Surrogate-model predictions for materials that may not exist (not simulated directly)

amorphous Te57Ag43 oxide by ML-r2SCAN+rVV10 (remark: a learned potential made the glass) → modulus of elasticity 39.7 GPa
amorphous Zr40Hf33Y27 oxide by ML-r2SCAN+rVV10 (remark: a learned potential made the glass) → modulus of elasticity 136 GPa